Approximate values from a learned model for materials that may not exist (not first-principles results):

[ML-OFR2] orthorhombic PaSb₂PdRh₂ in #71: V/N = 19.4 A^3/atom
[ML-r2SCAN] Pt6InAl5 in Pmmn: density of states at the Fermi level = 0.272 per eV per atom
[ML-r2SCAN] rhombohedral Mo₃InMn₂Se₈ in #166: cohesive energy per atom = 3.95 eV/atom
[ML-r2SCAN] tetragonal Au₅TiMg₄ in #123: imaginary dielectric function ε_2 (interband only) at 1.25 eV = 29.4